Output of a DFT surrogate for real and hypothetical materials:

monoclinic Ca$_4$Cr$_3$Na$_2$PRh$_2$ in C2 / ML-DFT-r2SCAN / formation energy: -0.25 eV per atom
Ga$_{0.875}$In$_{0.125}$As/Hg$_{0.375}$Zn$_{0.4375}$Cd$_{0.1875}$S interface, coherently strained to (110)-oriented GaAs / ML-HSE06 + spin-orbit coupling (remark: this method failed a lab check) / hole barrier from the first layer into the second: 1.14 eV
cubic FeSr$_3$ intermetallic in Fd$\bar{3}$m / ML-DFT-r2SCAN / plasma frequency: 1.90 eV
Mg2SSe in I-42d, (102) surface / an ML model of the study of adsorption in HSE06 (starting from r2SCAN+rVV10's structures) / adsorption energy of O by HSE06: 1.46 eV
trigonal GeInSe$_3$ in P$\bar{3}$1m / ML-DFT-r2SCAN / bulk modulus: 22.8 GPa
amorphous Si48Ba28La24 oxide / ML-DFT-r2SCAN (remark: a learned potential made the glass) / static dielectric constant: 12.2
orthorhombic strontium potassium oxide (SrK$_2$O$_2$) in Fdd2 / ML-DFT-r2SCAN / shear modulus: 13.4 GPa
Cmcm ScGe2(010) on Fm-3m Xe(111) / ML-r2SCAN+rVV10 with HSE06 band edges (remark: this method failed a lab check) / electron barrier: 2.26 eV
AlP(001) contacted by PdIn / ML-DFT-r2SCAN / interface energy: 0.97 J/m²
monoclinic HfKRbS$_2$Se in P2$_1$, sulfur on the selenium site / ML-DD-RSH-CAM (remark: further charges may be stable) / transition level above valence band (+1/0): 0.58 eV
tetragonal C$_3$TaTi$_3$Zn$_2$ in I4/mmm / ML-DFT-r2SCAN / formation energy: -0.68 eV per atom
Ag2In2TeSe3 in C2, Fe on In's site / ML-DFT-HSE06 (remark: further charges may be stable) / transition level above valence band (0/-1): 0.47 eV